Estimates for ideal, clean interfaces

According to surrogate r²SCAN+rVV10, CuZn(110) on C(0001) (graphite structure) (remark: this method failed its lab check) has a W_sep of 0.4 J/m2.
According to surrogate r²SCAN+rVV10, a TiSb2(112)/PtTe2(0001) stack has a W_sep of 0.7 J/m2.